Estimated by a model fitted to DFT

ML-r2SCAN+rVV10 gives Ag (100) [Fm-3m] covered by TaSi₂ (10-11) [P6₄22] a work of separation per unit area of 2.14 J m-2.
ML-r2SCAN+rVV10 predicts that Pm-3n Nb3Pt(100) on I4/mmm TiGa3(112) has a work of separation per unit area of 4.14 J m-2.
ML-r2SCAN+rVV10 predicts that VIr₃ (110) [Pm-3m] covered by PtSe₂ (0001) [P-3m1] has a work of separation per unit area of 1.99 J m-2.
ML-r2SCAN+rVV10 predicts that Tl (0001) in contact with Ta₂O₅ (111) (remark: this method failed a lab check: a work of adhesion's change between two substrates) has an interface separation energy of 0.48 J m-2.
ML-r2SCAN+rVV10 gives Cu₃Al (001) [Pmmn] covered by NiSi (011) [Pnma] a work of separation per unit area of 2.81 J m-2.
ML-r2SCAN+rVV10 predicts that Im-3m V(110) on I41/amd TiO2(101) (remark: this method failed a lab check: work of separation) has a work of separation per unit area of 2.78 J m-2.
ML-r2SCAN+rVV10 gives La₂O₃ (0001) [P-3m1] covered by HfO₂ (110) [Fm-3m] a work of separation per unit area of 2.04 J m-2.
ML-r2SCAN+rVV10 gives R-3c GaF3(0001) on Immm RbO(011) a work of separation per unit area of 0.73 J m-2.